Compound; Symmetry; Case; Method; Result
sodium beryllium antimonide NaBeSb; P6₃/mmc; -; ML-r2SCAN; κL (avg., isotopically pure, 300 K, r2SCAN-BTE) 7.1 W/m-K
ordered Fr₃Br₂.₅Cl₁.₅; R3̄m; at 300 kelvin; ML-r²SCAN+rVV10; lattice thermal conductivity without isotope scattering 0.36 W/m-K
Al₂CuS₂O₁₄Te₂; P1̄; at 300 kelvin; ML-r2SCAN; lattice thermal conductivity without isotope scattering 3.7 W/m-K
Mn2CrO4; C2/c; at 300 K; ML-r²SCAN+U; lattice thermal conductivity without isotope scattering 18.7 W/m-K
LiTi2P2HO8; Cmcm; at 300 K; ML-r²SCAN+U; lattice thermal conductivity without isotope scattering 6.3 W/m-K
ordered Ge₀.₅Si₀.₅As; P2/m; at 300 kelvin; ML-r2SCAN; lattice thermal conductivity without isotope scattering 20.0 W/m-K
Mn2Al3Cr3InS3O8; R-3m; at 300 K; ML-r2SCAN; lattice thermal conductivity without isotope scattering 6.0 W/m-K
chromium tin oxide Cr₂SnO₄; Fddd; at 300 kelvin; ML-r²SCAN+U; lattice thermal conductivity without isotope scattering 7.7 W/m-K